1. Zn0.1875Cd0.8125Te/Hg0.375Cd0.625S0.25Te0.75 on CdTe(110): ML-HSE06 + spin-orbit coupling (remark: this method failed a lab check) valence band discontinuity ΔEv (positive if higher in Zn0.1875Cd0.8125Te) -0.09 eV
2. In0.25Ga0.75As0.6875P0.3125/Hg0.125Zn0.875Se on AlAs0.9375P0.0625(001): ML-HSE06 + spin-orbit coupling (remark: this method failed a lab check) valence band discontinuity ΔEv (positive if higher in In0.25Ga0.75As0.6875P0.3125) 0.61 eV
3. In0.5625Ga0.4375As0.1875P0.8125/InP on InP(001): ML-HSE06 + spin-orbit coupling (remark: this method failed a lab check) valence band discontinuity ΔEv (positive if higher in In0.5625Ga0.4375As0.1875P0.8125) 0.22 eV
4. In0.3125Ga0.6875As/In0.0625Al0.375Ga0.5625As0.125P0.875 on GaAs(001): ML-HSE06 + spin-orbit coupling (remark: this method failed a lab check) valence band discontinuity ΔEv (positive if higher in In0.3125Ga0.6875As) 0.61 eV
5. interface of Zn0.5625Cd0.4375S0.25Te0.75 with CdSSe (Se fraction 0.4375), (001) orientation, at the in-plane lattice constant of InP: ML-HSE06 + spin-orbit coupling (remark: this method failed a lab check) valence band discontinuity ΔEv (positive if higher in Zn0.5625Cd0.4375S0.25Te0.75) 1.05 eV
6. interface of GaAsSb (Sb fraction 0.875) with InGaSb (In fraction 0.0625), (001) orientation, at the in-plane lattice constant of InSb: ML-HSE06 + spin-orbit coupling (remark: this method failed a lab check) valence band discontinuity ΔEv (positive if higher in GaAs0.125Sb0.875) 0.02 eV
7. Al0.75Ga0.25As0.1875Sb0.8125/InAs on Ge(110): ML-HSE06 + spin-orbit coupling (remark: this method failed a lab check) valence band discontinuity ΔEv (positive if higher in Al0.75Ga0.25As0.1875Sb0.8125) 0.30 eV
8. Hg0.3125Mg0.6875S0.5Te0.5/In0.1875Ga0.8125Sb on GaSb(001): ML-HSE06 + spin-orbit coupling (remark: this method failed a lab check) valence band discontinuity ΔEv (positive if higher in Hg0.3125Mg0.6875S0.5Te0.5) -1.32 eV
9. Al0.75Ga0.25As0.25Sb0.75/In0.9375Ga0.0625P on GaSb(001): ML-HSE06 + spin-orbit coupling (remark: this method failed a lab check) valence band discontinuity ΔEv (positive if higher in Al0.75Ga0.25As0.25Sb0.75) 0.41 eV
10. interface of InGaP (In fraction 0.125) with Al0.0625Ga0.9375As0.75P0.25, (001) orientation, at the in-plane lattice constant of GaAs0.8125P0.1875: ML-HSE06 + spin-orbit coupling (remark: this method failed a lab check) valence band discontinuity ΔEv (positive if higher in In0.125Ga0.875P) -0.24 eV
11. interface of In0.5625Ga0.4375As0.0625Sb0.9375 with AlSb, (001) orientation, at the in-plane lattice constant of Al0.625Ga0.375Sb: ML-HSE06 + spin-orbit coupling (remark: this method failed a lab check) valence band discontinuity ΔEv (positive if higher in In0.5625Ga0.4375As0.0625Sb0.9375) 0.58 eV
12. interface of CdSe with MgSTe (Te fraction 0.875), (110) orientation, at the in-plane lattice constant of GaSb: ML-HSE06 + spin-orbit coupling (remark: this method failed a lab check) valence band discontinuity ΔEv (positive if higher in CdSe) -0.25 eV
13. interface of Hg0.25Cd0.5Mg0.25S0.5Se0.375Te0.125 with CdTe, (001) orientation, at the in-plane lattice constant of ZnTe: ML-HSE06 + spin-orbit coupling (remark: this method failed a lab check) valence band discontinuity ΔEv (positive if higher in Hg0.25Cd0.5Mg0.25S0.5Se0.375Te0.125) -0.94 eV
14. interface of SiGe (Ge fraction 0.125) with Al0.75Ga0.25P0.6875Sb0.3125, (001) orientation, at the in-plane lattice constant of Si: ML-HSE06 + spin-orbit coupling (remark: this method failed a lab check) valence band discontinuity ΔEv (positive if higher in Si0.875Ge0.125) -0.32 eV
15. interface of In0.0625Al0.9375As0.6875P0.3125 with AlGaP (Al fraction 0.5), (001) orientation, at the in-plane lattice constant of In0.4375Ga0.5625P: ML-HSE06 + spin-orbit coupling (remark: this method failed a lab check) valence band discontinuity ΔEv (positive if higher in In0.0625Al0.9375As0.6875P0.3125) -0.02 eV
16. interface of GaAsP (P fraction 0.6875) with In0.1875Al0.6875Ga0.125P, (001) orientation, at the in-plane lattice constant of InP: ML-HSE06 + spin-orbit coupling (remark: this method failed a lab check) valence band discontinuity ΔEv (positive if higher in GaAs0.3125P0.6875) 0.54 eV
17. interface of Zn0.75Mg0.25Se0.375Te0.625 with CdSSe (Se fraction 0.4375), (001) orientation, at the in-plane lattice constant of InP: ML-HSE06 + spin-orbit coupling (remark: this method failed a lab check) valence band discontinuity ΔEv (positive if higher in Zn0.75Mg0.25Se0.375Te0.625) 0.81 eV
18. interface of InGaP (In fraction 0.5) with HgZnSe (Hg fraction 0.0625), (110) orientation, at the in-plane lattice constant of GaAs0.75P0.25: ML-HSE06 + spin-orbit coupling (remark: this method failed a lab check) valence band discontinuity ΔEv (positive if higher in In0.5Ga0.5P) 0.32 eV
19. InSb/In0.9375Ga0.0625As0.8125P0.1875 on In0.5625Al0.4375Sb(001): ML-HSE06 + spin-orbit coupling (remark: this method failed a lab check) valence band discontinuity ΔEv (positive if higher in InSb) 0.44 eV
20. interface of Si with Si0.71875Ge0.15625Sn0.125, (001) orientation, at the in-plane lattice constant of Si0.5Ge0.5: ML-HSE06 + spin-orbit coupling (remark: this method failed a lab check) valence band discontinuity ΔEv (positive if higher in Si) -0.37 eV
21. interface of GaAs with SiGe (Ge fraction 0.40625), (110) orientation, at the in-plane lattice constant of InP: ML-HSE06 + spin-orbit coupling (remark: this method failed a lab check) valence band discontinuity ΔEv (positive if higher in GaAs) -0.16 eV
22. GaAs0.4375Sb0.5625/Zn0.8125Mg0.1875S0.375Se0.625 on GaAs(110): ML-HSE06 + spin-orbit coupling (remark: this method failed a lab check) valence band discontinuity ΔEv (positive if higher in GaAs0.4375Sb0.5625) 2.05 eV
23. interface of GaSb with In0.5Ga0.5As0.9375Sb0.0625, (001) orientation, at the in-plane lattice constant of InP: ML-HSE06 + spin-orbit coupling (remark: this method failed a lab check) valence band discontinuity ΔEv (positive if higher in GaSb) 0.75 eV
24. interface of In0.5Al0.3125Ga0.1875P with GaAs, (001) orientation, at the in-plane lattice constant of InP: ML-HSE06 + spin-orbit coupling (remark: this method failed a lab check) valence band discontinuity ΔEv (positive if higher in In0.5Al0.3125Ga0.1875P) -0.61 eV